Calculated results with some random noise added

compound  symmetry  case  functional  remark  result
α-quartz SiO2  -  C at a site normally held by Si immediately neighbouring the Cu interstitial  approximate HSE06  C_Si–Cu_i can rearrange into a lower defect  binding energy (attraction positive) for C_Si(0) + Cu_i(+1) → C_Si–Cu_i(+1) 0.45 eV
4H-SiC  P63mc  Cl_C-P_Si complex  approximate HSE06  -  energy gain upon Cl_C(+2) + P_Si(+1) → Cl_C–P_Si(+3) -0.21 eV